TaMoNi6 [Pmm2] was studied in ML-DFT-r2SCAN, where its elastic tensor component C66 equals 70.7 GPa.
Within ML-DFT-r2SCAN, K2Li2TiO4 [P21/c] is found to have an elastic tensor component C66 of 26.9 GPa.
Within ML-DFT-r2SCAN, La8Cd2Al [C2/m] is found to have an elastic tensor component C66 of 18.3 GPa.
LaCu5As3 [Cmcm] was studied in ML-DFT-r2SCAN, where its elastic tensor component C66 equals 40.2 GPa.
Within ML-r²SCAN+rVV10, SrCa2USe4 [P2/m] is found to have an elastic tensor component C66 of 38.7 GPa.
Sr2Ga2O5 [Ima2] was studied in ML-r²SCAN+U, where its elastic tensor component C66 equals 64.7 GPa.
Within ML-DFT-r2SCAN, SnRhIn4 [Pmma] is found to have an elastic tensor component C66 of 34.5 GPa.
Within ML-DFT-r2SCAN, Ba3ZnAlSn2 [Imm2] is found to have an elastic tensor component C66 of 24.9 GPa.
Within ML-DFT-r2SCAN, Y2SnAs3Ir5W3 [Fmm2] is found to have an elastic tensor component C66 of 79.9 GPa.
Rh2ZnGe4 [C2/m] was studied in ML-DFT-r2SCAN, where its elastic tensor component C66 equals 60.2 GPa.
La11Ni4Sn6 [Cm] was studied in ML-DFT-r2SCAN, where its elastic tensor component C66 equals 27.5 GPa.
Na2TeO2F4 [P21] was studied in ML-DFT-r2SCAN, where its elastic tensor component C66 equals 15.8 GPa.
Within ML-DFT-r2SCAN, Li2ZnFe4Pd12Rh2 [P2/m] is found to have an elastic tensor component C66 of 82.5 GPa.
Within ML-DFT-r2SCAN, BaO2Si2 [Cmcm] is found to have an elastic tensor component C66 of 29.8 GPa.
Within ML-DFT-r2SCAN, BaAg2O3 [Pmmn] is found to have an elastic tensor component C66 of 35.2 GPa.
Nb2SiBi4 [P2/m] was studied in ML-r²SCAN+rVV10, where its elastic tensor component C66 equals 40.3 GPa.
Within ML-DFT-r2SCAN, Nb6In2N [I4/mmm] is found to have an elastic tensor component C66 of 81.5 GPa.
Within ML-DFT-r2SCAN, LaLiSe2 [P-421m] is found to have an elastic tensor component C66 of 29.9 GPa.
SrNb2Si2 [Cmcm] was studied in ML-DFT-r2SCAN, where its elastic tensor component C66 equals 64.5 GPa.
Within ML-DFT-r2SCAN, LiCu2PS4 [I-42m] is found to have an elastic tensor component C66 of 37.9 GPa.
Ge3Al13 [Amm2] was studied in ML-DFT-r2SCAN, where its elastic tensor component C66 equals 30.5 GPa.
Within ML-DFT-r2SCAN, NaEuSeO4 [Ama2] is found to have an elastic tensor component C66 of 24.1 GPa.
Within ML-DFT-r2SCAN, YGe4Au5 [P4/mmm] is found to have an elastic tensor component C66 of 14.7 GPa.
Within ML-DFT-r2SCAN, Ba3PdMg [P21/m] is found to have an elastic tensor component C66 of 6.8 GPa.
La2Co2Ge [C2/c] was studied in ML-DFT-r2SCAN, where its elastic tensor component C66 equals 29.8 GPa.
Within ML-DFT-r2SCAN, MoV2Nb2B6 [Cmmm] is found to have an elastic tensor component C66 of 225.3 GPa.
Within ML-DFT-r2SCAN, Sr2Cu3InSi4 [P-4m2] is found to have an elastic tensor component C66 of 45.7 GPa.
Ba2TiCoSn2F12 [P21/m] was studied in ML-r²SCAN+U, where its elastic tensor component C66 equals 21.1 GPa.
ZrCuGeIr [P4/nmm] was studied in ML-DFT-r2SCAN, where its elastic tensor component C66 equals 96.3 GPa.
BaNd2S4 [Pnma] was studied in ML-r²SCAN+rVV10, where its elastic tensor component C66 equals 31.9 GPa.
Within ML-DFT-r2SCAN, Co2NiIn3 [P4/mmm] is found to have an elastic tensor component C66 of 85.9 GPa.
Mg2AuZn [P21/m] was studied in ML-DFT-r2SCAN, where its elastic tensor component C66 equals 41.6 GPa.